ML-r²SCAN+rVV10 gives the (113) surface of Sr2IrP (space group Amm2) an E_vac − EF of 2.74 eV. ML-r²SCAN+rVV10 gives a BaSe (100)/tetragonal BaTiO3 (100) junction (remark: this method failed a lab check) an interface separation energy of 0.77 J m⁻². ML-r²SCAN gives TcFeCo2 (space group Cmcm, no. 63) a K0 of 216 GPa. ML-r²SCAN+rVV10 predicts that an AuSn4 (001)/RbCaF3 (100) junction (remark: this method failed a lab check) has an interface separation energy of 0.33 J m⁻². an ML model of the study of adsorption in HSE06+D4 (starting from r²SCAN's structures) gives the (100) face of Ba3CoAs3 (space group Pnma, no. 62) a CO adsorption energy (HSE06+D4) of -0.95 eV. ML-r²SCAN+rVV10 predicts that Im-3m Ta(110) on P63/mmc MoTe2(0001) (remark: this method failed a lab check) has an interface separation energy of 1.52 J m⁻². an ML model of the study of adsorption in HSE06+D4 (starting from r²SCAN's structures) predicts that the (111) surface of CeHgGeSe2O9 (space group P-1) has a H2O adsorption energy (HSE06+D4) of -0.91 eV. ML-r²SCAN+U gives Li2NiMn3O8 (space group R-3m, no. 166) an estimated bandgap energy of 1.70 eV.